Machine-learning estimates, not calculations

Calculations on the B-on-Al substitution as a nearest neighbour of one Sn atom in place of a host Al atom in α-Al2O3 with ML-predicted HSE06 yield a binding energy (positive if they attract) (Fermi level at mid-gap) of 0.42 eV.

With surrogate HSE06, we obtain for an interstitial Cu atom directly beside a single Al atom replacing Si in 4H-SiC a binding energy (positive if they attract) (Al_Si(-1) + Cu_i(+1) → Al_Si–Cu_i(0)) of 0.85 eV.

With estimated HSE06, we obtain for Sc on Hf's site next to interstitial Fe in monoclinic HfO2 (P21/c) a binding energy in the neutral charge state of 3.58 eV.

With ML-estimated HSE06, we obtain for a pair made of a vacancy and vanadium in an interstitial position in diamond cubic silicon a binding energy (positive if they attract) (between neutral defects) of 3.05 eV.

Calculations on the W-on-Ga substitution as a nearest neighbour of the F_i defect in beta-Ga2O3 (C2/m) with estimated HSE06 yield a binding energy for W_Ga(+1) + F_i(-1) → W_Ga–F_i(0) of 0.69 eV.

Calculations on Re at a site normally held by Ga paired with O at a site normally held by N at nearest-neighbour distance in wurtzite GaN with ML-predicted HSE06 yield a complex binding energy for total charge 0 of 0.91 eV.

With ML-HSE06, we obtain for the As_Si-Zr_Si pair in beta-Si3N4 (P63/m) a defect-pair binding energy for As_Si(-1) + Zr_Si(-2) → As_Si–Zr_Si(-3) of 0.41 eV.